Surrogate-model predictions for known or invented materials.

Crystal; Theory; Shortest interfacial contact distance [Å]
Fm-3m NaBr(100) on P63/mmc LiO(0001); ML-r2SCAN+rVV10; 2.46
SrO(100) with a SrBi₂O₄(100) overlayer; ML-r2SCAN+rVV10; 2.77
NbRu(101) with a LaSb(100) overlayer, lattice match 4; ML-r2SCAN+rVV10; 2.71
ZnF₂(110) with a Na₂S(111) overlayer, lattice match 2; ML-r2SCAN+rVV10; 2.21